Surrogate-model predictions.

Q: What does ML-r²SCAN + spin-orbit coupling give for ZrKTlSe₃ in C2/c?
A: The valence spin splitting is 0.0 meV.

Q: What does ML-r²SCAN+rVV10 and r²SCAN give for ZnSnAsP in I212121?
A: The electron polaron binding is 3 meV.

Task: estimate the ML-r²SCAN+rVV10 result for CeO₂(111) covered by Nb(110).
Answer: shortest distance across 2.1 Å

Q: What does ML-r²SCAN+rVV10 give for NH in C2/m?
A: The distance to the next valence band is 0.86 eV.

Q: What does ML-DFT (r2SCAN) give for Zr2BGe3 in Amm2?
A: The resistivity times mean free path along worst axis is 40 ×10⁻¹⁶ Ω m².

Q: What does ML-DFT (r2SCAN) give for LiSr₃Be₃Y₃O₉F₄ in P1̄?
A: The r2SCAN gap without the coupling is 5.3 eV.

Q: What does ML-r²SCAN+rVV10 and r²SCAN give for Al₃ZnAsTe₄ in P1?
A: The largest longitudinal e is 0.1 C/m².

Q: What does ML-DFT (r2SCAN) give for CoAl₃ in Cmcm?
A: The spin polarisation of current is 27 %.

Q: What does ML-r²SCAN+rVV10 and r²SCAN give for CdGeN₃H₆Br₃ in C2/c?
A: The mean longitudinal polar phonon is 22 meV.

Task: estimate the ML-DFT (r2SCAN) result for Hg₃Sm₂CN₂Cl₄ in P2.
Answer: vibrational free energy (50 K) 47 meV/atom

Task: estimate the ML-DFT (r2SCAN) result for Zn₄AlW₅ in P4/m.
Answer: net moment 0.00 μB per atom

Q: What does ML-DFT (r2SCAN) give for CeTaO₄Br in C2/m?
A: The cohesive energy is 6.6 eV/atom.

Task: estimate the ML-r²SCAN+rVV10 shifted to the HSE06 gap result for Ac₂Cl₅ in P2₁/m.
Answer: onset of direct absorption at 10 per μm 1.8 eV

Q: What does ML-r²SCAN with HSE06 band edges give for Ni on Zr's site in NaCuZrS3 in Cmcm (in the growth that favours it most) (remark: further charges may be stable)?
A: The formation energy with Fermi level at valence band top (charge +2) is 2.0 eV.

Q: What does ML-hybrid DFT (HSE06) give for Mg₃₂W₄Nb₇Bi in P1?
A: The volume is 20 Å³ per atom.

Task: estimate the ML-DFT (r2SCAN) result for BiIrSb in P2₁/c (T = 300 K).
Answer: median speed (heat carriers) 2.0 km/s